A fitted model's guesses for real and hypothetical materials

ML-DD-RSH-CAM predicts that Li_Hg in mercury(II) sulfide (No. 154) (remark: further charges may be stable) has a (0/1-) acceptor level above the valence band of 0.7 eV.
ML-r²SCAN+rVV10 predicts that melt-quenched amorphous indium magnesium silicon oxide (In0.75Mg0.22Si0.03O1.405) (remark: a learned potential made the glass) has an energy of formation of -2.0 eV atom⁻¹.
ML-DD-RSH-CAM with spin-orbit coupling predicts that As4SeS2 (Pnma) has a predicted energy band gap of 2.8 eV.
ML-r²SCAN+rVV10 with HSE06 band edges gives tetragonal CuBSe2(101) covered by cubic MgAu(111) (remark: this method failed a lab check) an n-type Schottky barrier height of 1.6 eV.
ML-DFT-r2SCAN predicts that Fe1 La1 N2 (No. 159) (for T = 300 K) has a kL (no isotope scattering) of 7 W/(m K).
ML-r²SCAN with HSE06 band edges predicts that Cu_Cd in cadmium(II) selenide (No. 186) (remark: further charges may be stable) has a (0/1-) acceptor level above the valence band of 0.8 eV.
ML-DFT-r2SCAN gives As1 Rh9 Sb2 Sr6 (No. 148) a plasma frequency ωp of 2.3 eV.
ML-r²SCAN+U predicts that the (121) surface of Mn3Ta2O8 (I41/a) has a VBM depth below vacuum of 5.6 eV.
ML-DFT-r2SCAN gives a (021)-oriented surface of Cr1 N2 Ti1 (No. 59) a r2SCAN-calculated adsorption energy E_ads for H2O of -0.9 eV.
ML-DFT-PBEsol gives the (100) surface of LaPt (Fm-3m) a vacuum work function of 3.0 eV.
ML-DFT-PBEsol gives C1 Fe1 Lu1 (No. 131) a formation energy per atom of -0.3 eV atom⁻¹.
ML-r²SCAN+rVV10 with HSE06 band edges gives monoclinic SrSiO3(11-1) covered by cubic ScS(100) (remark: this method failed a lab check) an n-type Schottky barrier height of 0.9 eV.
ML-r²SCAN+U predicts that Ga2 La2 O10 Ru1 Zn2 (No. 5) has an effective mass of a hole (m*h) of 7 m0.
an ML model of a dielectric-dependent hybrid+SOC predicts that β-Al0.25In0.5Ga1.25O3/β-Ga1.75In0.25O3 grown on β-In0.25Ga1.75O3(001) (remark: this method failed a lab check) has a valence band step from β-In0.25Ga1.75O3 to β-Al0.25In0.5Ga1.25O3 of 0.1 eV.
ML-r²SCAN+rVV10 with HSE06 band edges gives Mg_Al in Ag3 Al3 Mg8 Te14 (No. 225) (remark: further charges may be stable) a (0/1-) acceptor level above the valence band of 0.1 eV.
ML-DFT-r2SCAN predicts that NiB4O7 (Cmcm) has an electron band mass of 17 m0.
ML-DFT-r2SCAN gives the B_Mn + Mn_B antisite pair in B6 Mg2 Mn1 (No. 55) (charge: 0) an energy cost of swapping two nearby atoms of 4.0 eV.
ML-r²SCAN with HSE06 band edges predicts that interstitial O in LiAgZnSiO4 (Pc) (in the growth that favours it most) (remark: further charges may be stable) has an energy of defect formation with the Fermi level at the gap centre of 2.7 eV.
ML-r²SCAN+rVV10 gives Na3Cr8Te14Se2 (P-43m) a compression modulus of 40 GPa.
ML-r²SCAN+rVV10 predicts that melt-quenched amorphous As-Se-Te (34 at.% Se and 26 at.% Te, balance As) (remark: a learned potential made the glass) has an energy of formation of 0.0 eV atom⁻¹.
ML-DFT-r2SCAN predicts that the interface between TiCu2Al and AlN(000-1) has a specific interface energy γi of 2.1 J m⁻².
ML-r²SCAN+rVV10 gives Li(110) on a CaWO4(001) (scheelite structure) substrate (remark: this method failed a lab check) an ideal work of separation of 0.9 J m⁻².
ML-r²SCAN+rVV10 predicts that melt-quenched amorphous H-C-Si-O (33 at.% C, 16 at.% Si and 9 at.% O, balance H, ρ = 3.218 g/cm³) (remark: a learned potential made the glass) has a Young's modulus of elasticity of 372 GPa.
ML-DFT-r2SCAN predicts that Ca6 Co2 Fe1 Pd9 Sb12 (No. 38) has a plasma frequency ωp of 2.6 eV.